* BiTi8O7 in Cmmm, orthorhombic, interstitial O (O_i) diffusion, path: the easiest: ML-r2SCAN on a learned potential's paths Em 1.30 eV
* Sc3AlBi2O9 in Ia-3, cubic, vacancy-mediated O self-diffusion, ion charge: -2, path: the easiest: ML-r2SCAN on a learned potential's paths Em 0.75 eV
* Cs3K9Ca2SiSb6O19 in Cm, monoclinic, vacancy-mediated Cs self-diffusion, ion charge: 2, path: the easiest: ML-HSE06 on a learned potential's paths Em 0.72 eV
* yttrium disilicate in C2/m, monoclinic, vacancy-mediated Y self-diffusion, ion charge: 3, path: the easiest: ML-HSE06 on a learned potential's paths Em 1.43 eV
* Cd(VO)2(AsO4)2 in Fdd2, orthorhombic, vacancy-mediated Cd self-diffusion, ion charge: 2, path: the easiest: ML-r2SCAN+U on a learned potential's paths Em 2.98 eV
* Ti3RuO8 in Immm, orthorhombic, vacancy-mediated O self-diffusion, path: the easiest: ML-r2SCAN on a learned potential's paths Em 1.06 eV
* BeSe in F-43m, Be migration by the interstitial mechanism, charge: 2, path: the easiest: ML-r2SCAN on a learned potential's paths Em 0.55 eV
* Ba2Nb2O7 in Fm-3m, cubic, interstitial Ba (Ba_i) diffusion, ion charge: 2, path: the easiest: ML-r2SCAN on a learned potential's paths Em 0.82 eV
* Hf3Mg3GaO10 in Pnnm, orthorhombic, vacancy-mediated Mg self-diffusion, ion charge: 2, path: the easiest: ML-r2SCAN on a learned potential's paths Em 1.69 eV
* BGa3P4 in P-43m, cubic, interstitial Ga (Ga_i) diffusion, ion charge: 3, path: the easiest: ML-r2SCAN on a learned potential's paths Em 0.87 eV
* La3AgSiSe7 in P21, monoclinic, interstitial Ag (Ag_i) diffusion, ion charge: 1, path: the easiest: ML-HSE06 on a learned potential's paths Em 0.17 eV
* Ca2Nb3NiO11 in C2/m, monoclinic, vacancy-mediated Ca self-diffusion, ion charge: 2, path: the easiest: ML-r2SCAN on a learned potential's paths Em 1.60 eV
* C15H18N2O in P1, triclinic, vacancy-mediated O self-diffusion, ion charge: -2, path: the easiest: ML-HSE06 on a learned potential's paths Em 1.29 eV
* Ca5Sn2As6 in Pbam, Ca migration by the interstitial mechanism, charge: 2, path: the easiest: ML-r2SCAN+rVV10 on a learned potential's paths Em 0.75 eV
* Ca3BiN in Pm-3m, cubic, vacancy-mediated Ca self-diffusion, ion charge: 2, path: the easiest: ML-HSE06 on a learned potential's paths Em 0.89 eV
* Si3Ni6Bi3P5O29 in P-1, triclinic, interstitial Ni (Ni_i) diffusion, ion charge: 2, path: the easiest: ML-r2SCAN on a learned potential's paths Em 1.59 eV